# Surrogate-model predictions for materials that may not exist

At the ML-r2SCAN level, tetragonal Be2GeS4(101) surface [No. 121] shows an ionization potential (IP) of 6.68 eV.